La₅Y₁₀Ge₁₀Te₅Pd₆ in F-43m, #216; ML-r2SCAN meta-GGA; vF,rms: 2.8 ×10⁵ m/s
Ca₄SbPO in I4mm, #107; ML-r2SCAN meta-GGA; vibrational Helmholtz free energy at 1000 K: -364 meV atom⁻¹
CaCrF₆ (calcium chromium fluoride) in R-3, #148; ML-rev-vdW-DF2; estimated direct gap Eg^dir: 0.5 eV
IrSnGe in P21/c; ML-r2SCAN meta-GGA; volume: 19 Å³ per atom